# Machine-learning estimates for possibly hypothetical materials (not simulated directly)

ML-HSE06+SOC run on Ge0.46875Si0.53125/Ge0.375Si0.625 heterojunction, pseudomorphic on Si0.75Ge0.25(001) (remark: this method failed a lab check) finished: band offset CBM(Si0.625Ge0.375) − CBM(Si0.53125Ge0.46875) = -0.04 eV